These calculated values have been blurred a little, so none is exact

crystal & space group & case & theory & remark & result \\
\hline
rhombohedral LiTaO3 & R3c & interstitial Na diffusion, q=+1 & approximate r2SCAN & - & Em (3D) 2.29 eV \\
zinc-blende BN & F-43m & interstitial Zr diffusion, q=+2 & approximate r2SCAN & - & Em (3D) 3.56 eV \\
α-quartz GeO2 & P3121 & interstitial Br diffusion, q=-1 & approximate r2SCAN & - & barrier to migration in the [0 0 1] direction 0.56 eV \\
zinc-blende ZnS & F-43m & interstitial Mn diffusion, q=+2, unpaired electrons: 5 & approximate r2SCAN & - & Em (3D) 0.94 eV \\
Si & - & interstitial As diffusion, q=+1 & approximate r2SCAN & In r2SCAN a form with the displaced host atom further from the guest, or the host further rearranged, lies up to 0.1 eV below the lowest compact form & Em (3D) 0.04 eV \\
Ag & Fm-3m & Zr migration by the vacancy mechanism, fcc, on Ag's site, paired with a vacancy of Ag & approximate r2SCAN & - & Em (3D) 0.79 eV \\
CaF2 & Fm-3m & Ga migration by the interstitial mechanism, fluorite-type, charge +1 & approximate r2SCAN & - & Em (3D) 1.71 eV \\
hexagonal La2O3 & P-3m1 & interstitial Br diffusion, q=+1 & approximate r2SCAN & - & migration energy in the (0 0 1) plane 2.06 eV \\
monoclinic HfO2 & P21/c & interstitial Mo diffusion, q=+2, unpaired electrons: 2 & approximate HSE06 & - & barrier to migration in the [1 0 1] direction 2.67 eV \\
GaAs & F-43m & Ag migration by the interstitial mechanism, zinc-blende, charge +1 & approximate HSE06 & - & Em (3D) 0.53 eV \\
rutile SnO2 & P42/mnm & Vac_Sn-mediated Ga_Sn diffusion, q=-5 & approximate r2SCAN & r2SCAN's barrier changed by -0.32 eV from the smaller supercell to the larger, so it may not be converged in the cell's size; The guest and the vacancy have formal charges of one sign, so they may repel, and be kept together only by the definition & barrier to migration in the [0 0 1] direction 2.43 eV \\
C & Fd-3m & He migration by the interstitial mechanism, diamond-cubic, charge 0 & approximate r2SCAN & - & Em (3D) 2.06 eV \\